# Properties predicted by machine learning for real and hypothetical materials (not calculations)

melt-quenched amorphous FeCoCaP (atomic ratio Fe:Co:Ca:P = 76:13:5:6) was studied in ML-r2SCAN (remark: a learned potential made the glass), where its mean bond length equals 2.630 Å. Within ML-r2SCAN+rVV10, glassy Hf–Ti–Zr–O (14 at.% Hf, 11.7 at.% Ti, 7.7 at.% Zr and 66.7 at.% O) (remark: a learned potential made the glass) is found to have a mean bond length of 2.062 Å.